Rough figures, taken from calculations and perturbed at random

1. orthorhombic hafnium oxide (space group #29), O-site C next to Hf-site Sr: approximate hybrid DFT (HSE06) binding energy for C_O^{×} + Sr_Hf′′ -> (C_O–Sr_Hf)′′ (energy released on pairing) 0.63 eV